Properties predicted by machine learning for real and hypothetical materials (not first-principles results):

With ML-r2SCAN+rVV10, we obtain for C<sub>18</sub>H<sub>17</sub>ClN<sub>2</sub>O<sub>2</sub> (space group P-1, No. 2) a predicted bandgap energy of 2.74 eV. Calculations on crystalline Mo3TiN4 on amorphous Al2O3 with 4.5 O/nm² between them with ML-DFT (r2SCAN) (remark: a learned potential made the glass; this method failed a lab check) yield a metal gate effective work function of 5.42 eV. With ML-DFT (r2SCAN), we obtain for an Ag<sub>4</sub>(SeO<sub>4</sub>)Te(1 0 0) slab (space group P2<sub>1</sub>3, No. 198) (from the bulk band edges) a valence band maximum below the vacuum level of 6.32 eV. Calculations on amorphous silicon-antimony-selenium (7 at.% Si, 24 at.% Sb and 69 at.% Se) with ML-DFT (r2SCAN) (remark: a learned potential made the glass) yield an ε(0) of 17.6. With ML-r2SCAN+rVV10, we obtain for a Cu<sub>3</sub>NbS<sub>4</sub>(110)/CuInSe<sub>2</sub>(110) junction (remark: this method failed a lab check) an interface separation energy of 0.73 J/m². With ML-DFT (r2SCAN), we obtain for the (001) surface of Y3Ni2Ga7 (space group Cmmm) an electron work function of 3.95 eV. With ML-r2SCAN+rVV10, we obtain for amorphous tin-germanium-tellurium-sulfur (19 at.% Sn, 26 at.% Ge, 37 at.% Te and 18 at.% S) (remark: a learned potential made the glass) an energy of formation ΔE<sub>f</sub> of -0.11 eV atom⁻¹. Calculations on a dilute Mn solute in Mg (space group I4/mmm) with ML-DFT (r2SCAN) yield an enthalpy of solution from the pure element of 0.38 eV.